These calculated values have been blurred a little, so none is exact.

Evaluating the hole barrier for TaAl3 on GaN(0001) (remark: this method failed its lab check) with approximate r2SCAN with HSE06 band edges gives 2.5 eV.
System: amorphous MgO on top of 1L-MoTe2 (remark: a learned potential made the glass; this method failed its lab check); functional: approximate r2SCAN with hybrid band edges; hole barrier: 1.39 eV.
Our approximate HSE06 estimate of the transition level below conduction band (-2/-3) for B on Si's site next to C on O's site in alpha-quartz SiO2 (P3221) (remark: B_Si–C_O(-3) has rearranged away from the named sites; B_Si–C_O(-3) may not be converged) is about 1.59 eV.
The conduction offset (film less substrate) for FeSe2(010) on top of Ge2Sb2Te5(0001), according to approximate r2SCAN+rVV10 with HSE06 band edges, is 1.8 eV.
The metastable transition level below conduction band (+2/+1) that approximate HSE06 assigns to a vacancy of O next to interstitial H in monoclinic HfO2 (P21/c) (remark: the atom fills the vacancy) is 4.67 eV.
Applied to substitutional B on Ge or Si sites at the Si0.5Ge0.5/Si(111) interface (1.95·10¹⁴ at./cm²) (remark: the alloy is an ordered stand-in), approximate HSE06 gives the segregation energy (from the interior of Si) as about -0.3 eV.
For reference, the approximate HSE06 binding energy (positive if they attract) (between neutral defects) for the (C_P + Se_P) complex in zinc-blende InP (F-43m) is 1.91 eV.
Approximate r²SCAN puts the energy relative to the main interface site (in place of P, in the interior of InP) for the O-for-As or O-for-P substitution at the heterointerface of In0.5Ga0.5As on (001)-oriented InP (1.43·10¹⁴ at./cm²) at 0.04 eV.
Result for the (As_Ge + N_O) complex in rutile GeO2 (P42/mnm), approximate r²SCAN level, lowest energy found relative to the nearest pair (charge 0, 3.35 Å apart): about 0.53 eV.
The approximate HSE06 data give the transition level above valence band (+4/+2) for the (F_O + N_O) complex in monoclinic Ga2O3 (remark: F_O–N_O(+4) may not be converged) as about 0.72 eV.
Result for Hf2Si(001) on top of HgCdTe2(001) [zincblende (100)] (remark: this method failed a lab check: a barrier's change between two metals on one substrate), approximate r2SCAN+rVV10 with HSE06 band edges level, hole barrier: 1.05 eV.
Approximate HSE06 puts the transition level above valence band (+4/+2) for the (Hf_Zr + N_O) complex in monoclinic ZrO2 (P21/c) at about 1.18 eV.
The binding energy (positive if they attract) (between neutral defects) that approximate HSE06 assigns to the (F_O + Va_In) complex in bixbyite In2O3 (Ia-3) is 1.53 eV.
The short answer is that the approximate HSE06+SOC hole barrier from the first layer into the second for GaAs/Hg0.25Zn0.0625Mg0.6875S on GaAs(110) is 1.80 eV.
